Rough figures, taken from calculations and perturbed at random

At the approximate hybrid DFT (HSE06) level, Li on Ga's site next to Sn on Ga's site in beta-Ga2O3 [C2/m] shows a trap level Et − Ev (2+/+) of 0.76 eV.